Rough figures, taken from calculations and perturbed at random.

[approximate r2SCAN] The diffusivity activation energy EA for Mo migration by the vacancy mechanism in Al (Fm-3m, fcc, on Al's site, paired with a vacancy of Al) is 3.18 eV.
Approximate HSE06 predicts the metastable (+1/0) thermodynamic transition level above the valence band edge for a vacancy–hydrogen defect pair (V_As–Hᵢ) in GaAs (remark: v_As–H_i can rearrange into a lower defect) to be about 0.92 eV.
For B replacing Al or Ga at the interface of Al₀.₂₅Ga₀.₇₅As grown on GaAs(001) (1.56×10¹⁴ cm⁻²), we find the approximate r2SCAN relative energy (substituting for Ga in atomic layer 3 of GaAs, vs. main interface site) to be -0.04 eV.
Approximate r²SCAN (VASP, relaxed) | sample 1 of the contact of amorphous Ti₀.₅₀(Si,Ge)0.50 on Si₀.₅Ge₀.₅ with Ge replaced by P at plane 3, site 4 (2 Ge and 2 Si neighbours) | bulk-to-site segregation energy | about -0.29 eV
For reference, the approximate r2SCAN migration energy barrier Em parallel to the (0 0 1) plane for diffusion of interstitial tantalum in TiO₂ (P4₂/mnm, #136, rutile, q = +5) (remark: r2SCAN's barrier changed by -0.34 eV from the smaller supercell to the larger, so it may not be converged in the cell's size; In r2SCAN another form that isn't compact lies up to 0.2 eV below the one that the barrier counts from) is 0.82 eV.
As for Fm-3m CeO2(111) on I4/mcm CsN3(100), the VBO (CeO₂ − CsN₃) with approximate r²SCAN+rVV10 with HSE06 band edges comes out at about -0.6 eV.
As for a HfLu/a-ZrO₂ stack (remark: a learned potential made the glass), the work of separation with slabs frozen at the interface geometry with approximate r2SCAN comes out at 4.23 J/m2.
Evaluating the unrelaxed interfacial cleavage energy for monolayer SnO/Re (101̄0) with approximate r²SCAN+rVV10 gives about 2.1 J/m2.
Modelling the In₀.₅Ga₀.₅As/InP(001) heterojunction with an interfacial Cl interstitial (1.43×10¹⁴ cm⁻²) (remark: a nearly equal site gives another shift) with approximate r2SCAN, one finds that the interfacial segregation energy relative to bulk In₀.₅Ga₀.₅As is 0.1 eV.
[approximate HSE06 + spin-orbit coupling] The shift in the Schottky barrier for electrons for the As-on-Si defect in atomic layer 3 (site 1, next to 4 Si atoms) of the Si/amorphous Ti₀.₃₃Si₀.₆₇ junction, sample 4 is about -0.90 eV.
The E_rel (Ga site, In₀.₅Ga₀.₅P atomic layer 2, main interface site = 0) that approximate r2SCAN assigns to Zn substituting for Al, Ga or In at the In₀.₅Al₀.₅P/In₀.₅Ga₀.₅P(001) interface (1.55×10¹⁴ cm⁻²) is -0.04 eV.
The predicted CBO (BiScO₃ − SrSnO₃) for the SrSnO₃/BiScO₃ interface on SrSnO₃(001) (remark: this method failed a lab check: barrier for electrons), using approximate dielectric-dependent hybrid + spin-orbit coupling, is about 0.80 eV.
The approximate HSE06 binding energy Eb for (B_Ge-Fᵢ)⁰ formed from B_Ge⁻¹ + Fᵢ⁺¹ (> 0 is attractive) for a boron–fluorine defect pair (B_Ge–Fᵢ) in zinc blende Si₀.₅Ge₀.₅ (ordered mixed crystal) (remark: B_Ge–F_i(0) can rearrange into a lower defect; B_Ge–F_i can rearrange into a lower defect; F_i(+1) can rearrange into a lower defect; F_i can rearrange into a lower defect) is about 0.64 eV.
[approximate r²SCAN+rVV10 with HSE06 band edges] The p-type Schottky barrier height for the orthorhombic Y₃Ge₄ (001)/cubic Mg₂Ge (111) contact (remark: this method failed a lab check: a barrier's change between two metals on one substrate) is about 0.3 eV.
If you need the work of interfacial separation for Pm-3m SmRh(110) on Fd-3m Fe3O4(110), approximate r²SCAN+rVV10 gives 2.58 J/m2.
